Estimated by a model fitted to DFT

baddeleyite-type hafnium(IV) oxide, Nb_Hf-Ag_Hf associate | ML-predicted HSE (remark: shallow levels aren't counted) | (3-/2-) thermodynamic transition level below the conduction band edge: 1.19 eV
wurtzite gallium mononitride [P6_3mc, #186], Cl_i-Y_Ga associate | ML-predicted HSE (remark: shallow levels aren't counted) | (0/+) thermodynamic transition level below the conduction band edge: 0.9 eV
4H-carborundum [P6_3mc, #186], Cu_i-N_Si associate | ML-HSE (remark: shallow levels aren't counted) | (0/+) thermodynamic transition level below the conduction band edge: 1.69 eV
alpha-quartz SiO2 [P3221], Be on Si's site next to Fe on Si's site | estimated HSE (remark: shallow levels aren't counted) | (0/+) thermodynamic transition level below the conduction band edge: 7.07 eV